Estimates, from a fitted model

Columns: ML-estimated band gap [eV]; ML-estimated formation energy [eV atom⁻¹]; ML-estimated linear thermal expansion coefficient [10⁻⁶/K]; ML-estimated rigidity modulus [GPa]; ML-estimated Debye θ [kelvin]
InC8S8N 2.45, 0.24, 21, 5.5, 189
Y1.91Co0.09Ru2O7 [Fd-3m, No. 227] 0.66, -2.5, 7.1, 80, 506
TaAs2S6 1.55, -0.48, 21, 13.4, 204
Sr2AsSbSe5 1.31, -1.1, 17, 17.9, 204
Rb2MgGe3Se8 2.15, -0.80, 20, 10.7, 173
I0.92Ni0.08 1.16, -0.07, 38, 5.5, 100
SnSe0.67Te0.3O0.0018I0.0282 0.57, -0.40, 18, 17.0, 185
Ba2NiBr6 2.86, -1.9, 28, 11.0, 161
In1.2Ni1.17S1.83 0.83, -0.57, 14, 30.8, 271
SrLi2Si4Te6S4 2.11, -0.77, 17, 11.8, 190
Tl1.4Ag5.6P3S11 [C2/c, No. 15] 2.29, -0.34, 16, 12.2, 184
BaMo2V2O12 2.31, -2.3, 10, 30.1, 341
Rb2ZnTe2 3.08, -1.0, 27, 8.2, 142
NaBi(PSe3)2 1.43, -0.39, 17, 11.8, 170
B6Sn 1.17, 0.09, 5.5, 81, 609
Sm4Si2Te10IrSe2 0.61, -1.0, 13, 21.5, 187
ZrS1.92O0.08 1.84, -1.8, 13, 25.7, 274
Pr4TiTe4O4 0.24, -2.6, 15, 28.0, 231
Ca0.1Pb0.9HfO3 [Pm-3m] 3.64, -2.8, 5.6, 73, 363
FeEu(SeO3)3 2.60, -1.6, 13, 26.7, 300
Al2Ag2Bi2S3Br8 2.01, -0.8, 21, 8.8, 144
Ho6CrO12 2.26, -3.5, 9, 65, 397
Sn0.42TePb0.58 0.09, -0.34, 21, 23.8, 182
GdGa(SbO4)2 3.62, -2.3, 5.9, 74, 456
WOBr4 1.88, -1.0, 28, 9.2, 132
Cs3AsSeBrCl3 2.54, -1.5, 37, 6.1, 127
TeRhSn 0.60, -0.49, 10, 60, 298
CuS0.2O0.8 1.96, -0.74, 17, 21.1, 273
Ba3ZrTi2O9 3.21, -3.5, 9, 95, 481
Cs2Fe0.1Na0.9NiF6 2.63, -2.7, 25, 17.7, 247
La3Ga7Co3CuS19 1.68, -1.2, 11, 27.3, 292
Tm2Te3 1.09, -1.5, 12, 23.7, 190